Output of a DFT surrogate for real and hypothetical materials (not calculations):

crystal & symmetry & theory & remark & result \\
\hline
Hf$_{2}$TiN$_{4}$ & #63 & ML-r²SCAN & - & isotropic average of the lattice thermal conductivity tensor at 300 K without isotopic disorder (phonon Boltzmann equation, r2SCAN meta-GGA) 9 W/(m·K) \\
AlGaAs$_{2}$ with a Hf$_{0.9}$Si$_{0.1}$O$_{2}$ overlayer & - & ML-r2SCAN with hybrid band edges & a learned potential made the glass; this method failed a lab check & conduction band offset (insulator relative to the semiconductor) 1.4 eV \\
(110) Sc$_{2}$MoRu$_{5}$B$_{2}$ surface & #127 & an ML model of the study of adsorption in HSE06 (starting from r2SCAN's structures) & - & energy of adsorption of OH from the Heyd–Scuseria–Ernzerhof (HSE06) functional -1.6 eV \\
bilayer of MnTe$_{2}$ & - & ML-r2SCAN+rVV10 & this method failed a lab check & separation work 0.38 J m⁻² \\